Surrogate-model predictions

SiC in P63mc, I migration by the vacancy mechanism, 4H, on Si's site, paired with a vacancy of Si, charge 0 by ML-estimated HSE06 -> migration barrier 5.05 eV